Surrogate-model predictions

ZrW₂(110)/SiC₂N₄(110) stack by surrogate r2SCAN+rVV10 (remark: this method failed a lab check: work of separation) -> interfacial work of separation 1.92 J/m²